Surrogate-model predictions

orthorhombic BaSiO3(001) covered by tetragonal Sr4P2O(101) by estimated r²SCAN+rVV10 -> work of separation 0.8 J/m²
Na(110)/SrHfO3(001) (orthorhombic perovskite type) interface by estimated r²SCAN+rVV10 (remark: this method failed a lab check: a work of adhesion's change between two substrates) -> work of separation 0.7 J/m²
hexagonal Be(0001) covered by NaTl-type LiGa(100) by estimated r²SCAN+rVV10 -> work of separation 1.8 J/m²
cubic GaN(110) covered by tetragonal TiAlN2(110) [rock salt (100)] by estimated r²SCAN+rVV10 (remark: this method failed a lab check: work of separation) -> work of separation 1.5 J/m²